Calculated results with some random noise added

approximate r²SCAN gives In migration by the interstitial mechanism in YOF (space group R-3m) (rhombohedral, charge +1) a barrier to migration along the (0 0 1) plane of 1.85 eV.

approximate r²SCAN gives Cᵢ diffusion in hexagonal aluminum nitride (AlN) (space group P6₃mc) (wurtzite, doubly positive) a barrier to migration along the (0 0 1) plane of 1.32 eV.

approximate HSE predicts that a Nb–Si defect pair (NbHf–SiHf) in monoclinic hafnium oxide has a charge-state transition level (+/0) referenced to the VBM of 3.63 eV.

approximate HSE gives a C–vacancy defect pair (CAl–VO) in α-alumina (space group R-3c) (remark: a lower state of C_Al–v_O(+4) may be missing; C_Al–v_O(+4) may not be converged; C_Al–v_O(+3) may not be converged; C_Al–v_O can rearrange into a lower defect) a charge-state transition level (4+/3+) referenced to the VBM of -0.16 eV.

approximate HSE predicts that Ti-vacancy-assisted migration of Ti-site Mg in tetragonal titanium dioxide (TiO₂) (space group I4₁/amd) (anatase, net charge -6) (remark: The guest and the vacancy have formal charges of one sign, so they may repel, and be kept together only by the definition) has an energy barrier for migration along [0 1 0] of 1.95 eV.

approximate HSE gives a Ga–Pt defect pair (GaSi–PtSi) in diamond cubic silicon (space group Fd-3m) a charge-state transition level (0/−) referenced to the VBM of 0.99 eV.

approximate HSE gives a F–F defect pair (Fᵢ–Fᵢ) in 4H-silicon carbide (remark: the host may rearrange around F_i–F_i(+2)) a charge-state transition level (2+/0) referenced to the VBM of 0.87 eV.

approximate HSE gives an Al–S defect pair (AlZn–SO) in wurtzite zinc oxide (space group P6₃mc) a binding energy of the complex (neutral pair from neutral constituents, positive = bound) of -1.49 eV.